Values estimated by a neural network (not simulated directly)

ML-DFT-HSE06 predicts that LiCd2BS4 [Pna21, orthorhombic] has a predicted E_gap of 3.4 eV.
ML-r²SCAN+rVV10 predicts that P5HBrClN3O [P21/c, monoclinic] has an effective mass of a hole (m*h) of 3 m0.
ML-DFT-r2SCAN predicts that crystalline Au3HfN4 deposited on amorphous alumina, with 2 O/nm² at the interface (remark: a learned potential made the glass; this method failed a lab check) has an effective work function of the metal on the dielectric of 4.6 eV.
ML-DFT-r2SCAN predicts that zinc pyrophosphate [C2/c, monoclinic] (at 300 K) has a κL (isotopically pure) of 2.9 W m⁻¹ K⁻¹.
ML-DFT-HSE06 predicts that the (112) surface plane of Pb17BiTi6O36 [P1, triclinic] (from the bulk band edges) has an IP of 5.4 eV.
ML-DFT-r2SCAN predicts that the (110) surface plane of CoBe3 [Pm-3m, cubic] has an electron work function of 4.7 eV.
ML-DFT-r2SCAN gives MgAu2SnS4 [P2, monoclinic] an effective mass of a hole (m*h) of 0.8 m0.
ML-r²SCAN with HSE06's shift predicts that non-crystalline Zr0.76Si0.24O2 (remark: a learned potential made the glass; this method failed a lab check) has a predicted Tauc-plot optical bandgap of 5.3 eV.
an ML model of a dielectric-dependent hybrid + spin-orbit coupling gives the β-(Al0.75Ga0.25)2O3/β-AlGaO3 interface, pseudomorphic on β-Al0.75In0.25GaO3(001) (remark: this method failed a lab check) a valence band offset (β-Al1.5Ga0.5O3 relative to β-AlGaO3) of -0.2 eV.
ML-r²SCAN with HSE06 band edges gives CoSi on SiGe(001) (remark: this method failed a lab check) an n-type Schottky barrier height of 0.8 eV.
ML-DFT-r2SCAN gives ErGd(BO3)2 [R-3, rhombohedral] an electronic dielectric permittivity εel (r2SCAN meta-GGA) of 3.3.
ML-DFT-r2SCAN predicts that Li4Si2Te3S4 [Cmm2, orthorhombic] has a low-frequency dielectric constant of 9.